I4/mmm In(101) on P-3m1 SrZn2As2(0001) | ML-r²SCAN+rVV10 (remark: this method failed a lab check) | work per unit area to separate the interface into two free surfaces: 0.8 J/m^2
Ca3BeSe4 (P-43m), substitutional Na on the Be site, in the growth limit that most favours this defect | ML-r²SCAN+rVV10 with HSE06 band edges (remark: further charges may be stable) | formation energy with the Fermi level at midgap: 0.0 eV